Estimates, from a fitted model

# ML-estimated formation enthalpy [eV/atom]; ML-estimated Young's modulus [GPa]; ML-estimated volume per atom [Å³]; ML-estimated incompressibility [GPa]
La4FeO7 (lanthanum iron oxide) = -3.4, 134, 14.86, 120
RbVWO5Br2 = -2.0, 34.6, 20.1, 24
vanadium pentabromide (VBr5) = -0.72, 14.3, 30.9, 10
Cd5Br2O4 = -1.3, 61, 17.83, 76
NiTeW3O13 = -1.9, 165, 11.92, 120
Cu2Si6 (copper silicide) (P21/c) = -0.01, 143, 17.07, 100
intermetallic LaSc = -0.07, 51, 30.8, 38
intermetallic Be13Ni = -0.10, 264, 8.22, 130